Machine-learning estimates for possibly hypothetical materials (not calculations)

ML-r2SCAN+rVV10 gives In38Ag19Te7Se36 glass (remark: a learned potential made the glass) a ΔE_form of -0.35 eV per atom.